compound	symmetry	method	electron effective mass [electron masses]
Al3InLi2S7	I-4	ML-r2SCAN	0.48